Calculated results with some random noise added

Q: What does approximate HSE06 give for a vacancy of B next to interstitial H in hexagonal BN (remark: v_B(-3) may not be converged; v_B can rearrange into a lower defect)?
A: The equilibrium binding energy at the conduction band's bottom is 1.73 eV.

Q: What does approximate HSE06 give for Ga in place of one Sb atom paired with a Te atom occupying a Sb site in cubic GaSb?
A: The binding energy (positive if they attract) (Ga_Sb(-2) + Te_Sb(+1) → Ga_Sb–Te_Sb(-1)) is 0.41 eV.

Q: What does approximate HSE06 give for the 1NN complex of a single Ge atom replacing C with Sn at a site normally held by C in C in Fd-3m (remark: Ge_C–Sn_C(0) may not be converged)?
A: The binding energy of the complex formed via Ge_C(0) + Sn_C(0) → Ge_C–Sn_C(0) is -3.18 eV.

Task: estimate the approximate HSE06 result for the nearest-neighbour pair of an empty La lattice site and the O vacancy in hexagonal La2O3 (remark: the host may rearrange around v_La–v_O(+1); the host may rearrange around v_La(-1)).
Answer: association energy for v_La(-1) + v_O(+2) → v_La–v_O(+1) 0.64 eV

Q: What does approximate HSE06 give for the V_C-V_C complex in 3C-SiC?
A: The fixed-charge binding energy (q = 0) is 1.47 eV.

Task: estimate the approximate HSE06 result for F on O's site next to Y on Ti's site in anatase TiO2.
Answer: neutral complex dissociation energy 3.5 eV

Task: estimate the approximate HSE06 result for the Te vacancy beside a vacancy on the Te site in zinc-blende ZnTe (remark: v_Te–v_Te can rearrange into a lower defect; v_Te can rearrange into a lower defect).
Answer: binding energy (positive if they attract) (v_Te(+2) + v_Te(+2) → v_Te–v_Te(+4)) -1.17 eV

Q: What does approximate HSE06 give for the 1NN complex of Al substituting for Ge with In on the Ge sublattice in germanium?
A: The fixed-charge binding energy for Al_Ge(-1) + In_Ge(-1) → Al_Ge–In_Ge(-2) is -0.89 eV.

Task: estimate the approximate HSE06 result for Mg on the Si sublattice next to the O monovacancy in low quartz (SiO2) (remark: the host may rearrange around Mg_Si(0)).
Answer: binding energy in the neutral charge state 5.64 eV

Task: estimate the approximate HSE06 result for substitutional C on the Al sublattice paired with Zr on the Al site in alpha-Al2O3 in R-3c (remark: C_Al–Zr_Al(0) has rearranged away from the named sites).
Answer: charge-neutral pair binding energy 2.45 eV

Q: What does approximate HSE06 give for a nearest-neighbor pair of In on the Ga site and Ga on the As site in zinc-blende GaAs in F-43m?
A: The binding energy of the pair in charge state -1 is 0.02 eV.

Task: estimate the approximate HSE06 result for O at a N site beside C in place of one Si atom in β-Si3N4 (remark: C_Si–O_N(-7) can rearrange into a lower defect; the host may rearrange around C_Si–O_N(-7); C_Si–O_N(-7) may not be converged; some electrons of C_Si–O_N(-7) may be the host's own; C_Si(-4) can rearrange into a lower defect; some electrons of C_Si(-4) may be the host's own; C_Si(-4) may not be converged; the host may rearrange around O_N(-3); some electrons of O_N(-3) may be the host's own).
Answer: pair binding energy (C_Si(-4) + O_N(-3) → C_Si–O_N(-7)) 0.74 eV

Task: estimate the approximate HSE06 result for a complex of Hf substituting for Al and Hf substituting for Al in rhombohedral perovskite LaAlO3.
Answer: pair binding energy (Hf_Al(+1) + Hf_Al(+1) → Hf_Al–Hf_Al(+2)) -0.09 eV

Task: estimate the approximate HSE06 result for a N atom at an interstitial site next to a N atom at an interstitial site in monoclinic HfO2 in P21/c (remark: N_i can rearrange into a lower defect).
Answer: pair binding energy at total charge +4 0.25 eV

Task: estimate the approximate HSE06 result for the Sc_Hf-Ta_Hf complex in HfZrO4 in Pc (an ordered alloy).
Answer: charge-neutral pair binding energy 4.54 eV

Q: What does approximate HSE06 give for the 1NN complex of substitutional P on the Si site with the V_Hf defect in zircon-type HfSiO4 (remark: P_Si–v_Hf can rearrange into a lower defect; v_Hf(-4) may not be converged)?
A: The binding energy evaluated at mid-gap is 1.63 eV.

Q: What does approximate HSE06 give for oxygen replacing a nitrogen atom paired with the nitrogen vacancy in wurtzite AlN?
A: The binding energy (positive if they attract) (O_N(0) + v_N(-1) → O_N–v_N(-1)) is 2.13 eV.

Q: What does approximate HSE06 give for a germanium atom occupying an indium site paired with a hafnium atom occupying an indium site in bixbyite In2O3 in Ia-3?
A: The binding energy associated with Ge_In(+1) + Hf_In(+1) → Ge_In–Hf_In(+2) is 0.04 eV.

Task: estimate the approximate HSE06 result for the V_Zn defect with a vacant Zn site as its nearest neighbour in zinc-blende ZnS (remark: v_Zn–v_Zn(-4) is lower with its parts further apart; v_Zn–v_Zn(-4) may not be converged; v_Zn–v_Zn can rearrange into a lower defect).
Answer: binding energy (attraction positive) for v_Zn(-2) + v_Zn(-2) → v_Zn–v_Zn(-4) -1.9 eV

Q: What does approximate HSE06 give for a complex of a N_O substitution and Si at a Ga site in crystalline InGaZnO4, with Ga and Zn ordered in rows?
A: The E_B (neutral) is 2.05 eV.

Task: estimate the approximate HSE06 result for the first-neighbour pair formed by Ga on the Zr sublattice and the Cl-on-O substitution in monoclinic ZrO2 in P21/c (remark: the host may rearrange around Cl_O–Ga_Zr(+4); the host may rearrange around Cl_O(+3); the host may rearrange around Ga_Zr(+1)).
Answer: energy lowering upon pairing, Cl_O(+3) + Ga_Zr(+1) → Cl_O–Ga_Zr(+4) 2.04 eV

Task: estimate the approximate HSE06 result for one Al atom in place of a host Si atom next to the Sn_Si substitutional defect in diamond cubic Si in Fd-3m (remark: Al_Si–Sn_Si(0) may not be converged).
Answer: binding energy at E_F = the valence band's top 0.31 eV

Task: estimate the approximate HSE06 result for the first-neighbour pair formed by a single N atom replacing O and the F-on-O substitution in monoclinic Ga2O3.
Answer: pair binding energy (F_O(+1) + N_O(0) → F_O–N_O(+1)) 0.21 eV

Task: estimate the approximate HSE06 result for P at a site normally held by Si with P substituting for Si as its nearest neighbour in Si2N2O in Cmc21 (remark: some electrons of P_Si–P_Si(-4) may be the host's own; P_Si–P_Si(-4) may not be converged; some electrons of P_Si(-3) may be the host's own).
Answer: complex binding energy for total charge -4 0.04 eV